# Neural-network predictions (not first-principles results)

BaMnO₂ [#152] / ML-hybrid DFT (HSE06) / predicted band-gap energy 2.83 eV
K₃Y₃TeS₈ [#115] / ML-GW (G0W0 from HSE06) / predicted band-gap energy 2.38 eV
GeMg₈ [#11] / ML-hybrid DFT (HSE06) / predicted band-gap energy 0.00 eV
Pb₂CdUS₆ [#146] / ML-hybrid DFT (HSE06) / predicted band-gap energy 1.82 eV
C₁₄H₁₅FN₂O₂S [#2] / ML-DD-r2SCANH with spin-orbit coupling / predicted band-gap energy 5.50 eV
monocalcium aluminate [#12] / ML-hybrid DFT (HSE06) / predicted band-gap energy 6.06 eV
Y₂P₃PdGe₄ [#115] / ML-hybrid DFT (HSE06) / predicted band-gap energy 0.00 eV
YNi₄Zn [#180] / ML-hybrid DFT (HSE06) / predicted band-gap energy 0.00 eV
LiAgF₄ [#14] / ML-hybrid DFT (HSE06) / predicted band-gap energy 3.11 eV
ZnB3N3Te [P-3] / ML-hybrid DFT (HSE06) / predicted band-gap energy 1.80 eV
CsB₂Se₈ [#12] / ML-hybrid DFT (HSE06) / predicted band-gap energy 1.79 eV
Zn₂ZrGeN₄ [#1] / ML-hybrid DFT (HSE06) / predicted band-gap energy 3.33 eV
RbLiLaBr₅ [#15] / ML-hybrid DFT (HSE06) / predicted band-gap energy 5.37 eV
NiIr4 [I4/m] / ML-hybrid DFT (HSE06) / predicted band-gap energy 0.00 eV
RbMnTe₂ [#119] / ML-hybrid DFT (HSE06) / predicted band-gap energy 0.00 eV
PaHOS [#160] / ML-hybrid DFT (HSE06) / predicted band-gap energy 2.75 eV
lead metatantalate [#6] / ML-hybrid DFT (HSE06) / predicted band-gap energy 4.04 eV
YNbPdSi₂ [#119] / ML-hybrid DFT (HSE06) / predicted band-gap energy 0.00 eV
GdHg₇Zn₈AsTe₇Se₈ [#160] / ML-hybrid DFT (HSE06) / predicted band-gap energy 0.76 eV
Be₁₈V₆C₃N₁₄ [#194] / ML-hybrid DFT (HSE06) / predicted band-gap energy 1.35 eV
CaCdSe₂ [#194] / ML-hybrid DFT (HSE06) / predicted band-gap energy 2.23 eV
La5AuTe8 [I-4] / ML-hybrid DFT (HSE06) / predicted band-gap energy 1.37 eV
Hf₂SiN₄ [#62] / ML-hybrid DFT (HSE06) / predicted band-gap energy 2.62 eV
C6H12Cl4Hg2N4 [Fddd] / ML-hybrid DFT (HSE06) / predicted band-gap energy 3.97 eV
SrCaCdAsP [#36] / ML-GW (G0W0 from r2SCAN) / predicted band-gap energy 1.86 eV
potassium hexafluorocobaltate(III) [#12] / ML-hybrid DFT (HSE06) / predicted band-gap energy 4.35 eV
Ag2SiO3 [P21/c] / ML-GW (G0W0 from r2SCAN) / predicted band-gap energy 2.44 eV
Na₅YO₄ [#61] / ML-hybrid DFT (HSE06) / predicted band-gap energy 3.80 eV
PrCr₅O₈ [#14] / ML-hybrid DFT (HSE06) (remark: 4f levels left out) / predicted band-gap energy 1.96 eV
RbSnF₅ [#15] / ML-hybrid DFT (HSE06) / predicted band-gap energy 7.10 eV
aluminum niobate [#13] / ML-DD-RSH-CAM with spin-orbit coupling / predicted band-gap energy 5.82 eV
TiSbO₄ [#109] / ML-hybrid DFT (HSE06) / predicted band-gap energy 0.64 eV